Machine-learning estimates for real and hypothetical materials (not calculations):

hexagonal Mg$_2$AgAs$_2$Pd (space group P$\bar{6}$m2)
functional: ML-r²SCAN
bulk-to-shear modulus ratio: 3.9

TaNi10AgPd6Ru2 (space group P-3)
functional: ML-r²SCAN
imaginary dielectric function ε$_2$ (interband only) at 1.5 eV: 40